These calculated values have been blurred a little, so none is exact.

The binding energy between a solute atom and a vacancy (positive if favourable) that approximate r²SCAN assigns to the Ta–vacancy pair moving on the Al sublattice in fcc Al is 0.12 eV.
Our approximate r²SCAN estimate of the binding energy between a solute atom and a vacancy (positive if favourable) for the vanadium–vacancy pair moving on the Ag sublattice in fcc Ag is 0.05 eV.
Modelling the Ag–vacancy pair moving on the Au sublattice in fcc Au with approximate r²SCAN, one finds that the binding energy between a solute atom and a vacancy (positive if favourable) is 0.0 eV.
For Re migration by the vacancy mechanism in Au (Fm-3m, fcc, on Au's site, paired with a vacancy of Au), the approximate r²SCAN binding energy between a solute atom and a vacancy (positive if favourable) is 0.05 eV.
The predicted binding energy between a solute atom and a vacancy (positive if favourable) for the Si–vacancy pair moving on the Mo sublattice in bcc Mo, using approximate r²SCAN, is about 0.2 eV.
For the binding energy between a solute atom and a vacancy (positive if favourable) for the Ru–vacancy pair moving on the Mo sublattice in bcc Mo, the approximate r²SCAN value is about 0.41 eV.
With approximate r²SCAN, the binding energy between a solute atom and a vacancy (positive if favourable) for the Ge–vacancy pair moving on the Rh sublattice in fcc Rh is 0.27 eV.
The binding energy between a solute atom and a vacancy (positive if favourable) for the Ru–vacancy pair moving on the Au sublattice in fcc Au, according to approximate r²SCAN, is about 0.0 eV.
For reference, the approximate r²SCAN binding energy between a solute atom and a vacancy (positive if favourable) for the Mg–vacancy pair moving on the Ni sublattice in fcc Ni is 0.15 eV.
Q: What is the approximate r²SCAN binding energy between a solute atom and a vacancy (positive if favourable) for the Zr–vacancy pair moving on the Ag sublattice in fcc Ag? A: 0.0 eV.
In the approximate r²SCAN description of the Ru–vacancy pair moving on the Rh sublattice in fcc Rh, the binding energy between a solute atom and a vacancy (positive if favourable) is about 0.03 eV.
Note that the approximate r²SCAN binding energy between a solute atom and a vacancy (positive if favourable) for the vanadium–vacancy pair moving on the Au sublattice in fcc Au is about 0.1 eV.
